Values estimated by a neural network for materials that may not exist (not first-principles results).

We ran ML-r2SCAN+rVV10 on single-layer MoSSe (Se side down) in contact with Ir (111) and found that its unrelaxed work of adhesion is 1.17 J/m². When monolayer α-In2Se3 (tetrahedral In down) on TiN(100) is calculated with ML-r2SCAN+rVV10, the unrelaxed work of adhesion is 0.57 J/m². We ran ML-r2SCAN+rVV10 on single-layer Bi$_{2}$Se$_{3}$ in contact with CuZn (110) and found that its unrelaxed work of adhesion is 1.03 J/m². When single-layer antimonene in contact with TiSe$_{2}$ is calculated with ML-r2SCAN+rVV10, the unrelaxed work of adhesion is 0.26 J/m². When monolayer GaSe on NbS2 is calculated with ML-r2SCAN+rVV10, the unrelaxed work of adhesion is 0.27 J/m². We ran ML-r2SCAN+rVV10 on single-layer Bi$_{2}$Se$_{3}$ in contact with Ag (110) and found that its unrelaxed work of adhesion is 0.84 J/m². When single-layer GeSe in contact with Ru (10$\bar{1}$0) is calculated with ML-r2SCAN+rVV10, the unrelaxed work of adhesion is 3.93 J/m². When monolayer BiOI on Ga(010) is calculated with ML-r2SCAN+rVV10, the unrelaxed work of adhesion is 0.26 J/m². We ran ML-r2SCAN+rVV10 on single-layer GaSe in contact with Bi (01$\bar{1}$2) and found that its unrelaxed work of adhesion is 0.28 J/m². We ran ML-r2SCAN+rVV10 on single-layer MoSSe (S side down) in contact with V (110) and found that its unrelaxed work of adhesion is 2.48 J/m². When single-layer SnSe$_{2}$ in contact with PdBi$_{2}$ is calculated with ML-r2SCAN+rVV10, the unrelaxed work of adhesion is 0.54 J/m². When single-layer GaTe in contact with As (0001) is calculated with ML-r2SCAN+rVV10, the unrelaxed work of adhesion is 0.21 J/m². We ran ML-r2SCAN+rVV10 on single-layer ZrS$_{2}$ in contact with Rh (111) and found that its unrelaxed work of adhesion is 1.92 J/m². We ran ML-r2SCAN+rVV10 on monolayer PtS2 on Ru(0001) and found that its unrelaxed work of adhesion is 2.04 J/m². When monolayer MoSSe (Se side down) on Cu3Au(111) is calculated with ML-r2SCAN+rVV10, the unrelaxed work of adhesion is 0.75 J/m². When single-layer HfSe$_{2}$ in contact with Hf (0001) is calculated with ML-r2SCAN+rVV10, the unrelaxed work of adhesion is 1.97 J/m².